These notes report only estimates from a machine-learned model of what the named methods would give, not calculations or measurements. Some random noise has been added.

ML-r2SCAN+rVV10 relaxed work of adhesion for the Ir(001)/rock salt-type LiF(110) junction incorporating H at 1/4 monolayer coverage (remark: this method failed a lab check: a work of adhesion's change between two substrates): 0.5 J/m2.
The ML-r2SCAN+rVV10 prediction for the impurity-modified work of separation of the W(110)/Ta-ended tungsten carbide-type TaN(0001) junction incorporating 2.1 S atoms per square nanometre (remark: this method has passed no lab check, and failed one on pairs that react) is 4.5 J/m².
The value we adopt for the ML-r2SCAN relaxed adhesion energy (work per area to split the interface, minimized over which surface keeps the impurity) of the Ba(110)/tungsten carbide-type MoC(10-10) boundary decorated with a sheet density of 7.5e14 N atoms per cm² (remark: not checked against measurements) is 1.86 J/m2.
We consider TiN(001) bonded to PtSi(011) (MnP structure) with 1.1e15 Ti atoms per square centimetre in between (remark: not checked against measurements), for which the ML-r2SCAN relaxed work of separation (cost per unit area of detaching the film, with the impurity on the more favourable face) is 2.7 J/m².
Property: relaxed interfacial work of separation; system: the Sn(100)/rock salt-type BaO(001) interface with H impurities at 4.4e14 cm⁻² (remark: this method failed a lab check: a work of adhesion's change between two substrates); ML-r2SCAN+rVV10 value: 0.7 J/m².
With ML-r2SCAN+rVV10, the work of adhesion (energy per area to part the interface into relaxed surfaces, leaving the impurity where the energy is lower) for a layer of Al3Sc(111) on a substrate of B-ended HfB2(0001) (aluminium diboride structure) with Si at a coverage of 0.19 ML sandwiched between them (remark: this method has passed no lab check, and failed one on pairs that react) is 2.1 J/m2.
ML-r2SCAN predicts the work of separation (relaxed, with the impurity staying on whichever surface gives the lower energy) for TiAl(101) deposited over 9.4 P atoms per square nanometre on Ti-ended Ti5Si3(0001) (Mn5Si3 structure) (remark: not checked against measurements) to be 2.68 J/m2.
The ML-r2SCAN+rVV10 prediction for the impurity-modified work of separation of the In(101)/wurtzite-type ZnO(10-10) interface with 1.1e15 atoms/cm² of O (remark: this method failed a lab check: a work of adhesion's change between two substrates) is 1.4 J/m2.
In ML-r2SCAN, the impurity-modified work of separation associated with the Be(0001)/rock salt-type KBr(110) junction incorporating 0.57 ML of F (remark: not checked against measurements) is about 0.09 J/m2.
The ML-r2SCAN result for the interfacial work of separation of TiN(001) on MnP-type PtSi(011) with Cr impurities at 1.1e15 cm⁻² trapped beneath the film (remark: not checked against measurements) is 2.8 J/m².
ML-r2SCAN | the Na(110)/TaB(111) (CrB structure) stack with 3.3 atoms of O per square nanometre between the layers (remark: not checked against measurements) | impurity-modified work of separation | about 1.5 J/m²
This section concerns the Pd(111)/RuO2(100) (rutile structure) interface with 4.3 atoms of Cl per square nanometre (remark: this method has passed no lab check, and failed one on pairs that react), whose work of adhesion (energy per area to part the interface into relaxed surfaces, leaving the impurity where the energy is lower) in ML-r2SCAN+rVV10 is about 0.75 J/m².
Going by ML-r2SCAN, the relaxed separation work (lower of the values for leaving the impurity on the film or on the substrate) for TiAl(101) on polar orthorhombic hafnia-type HfO2(110) with F at an areal density of 2.1 nm^-2 trapped beneath the film (remark: not checked against measurements) should be 1.5 J/m2.
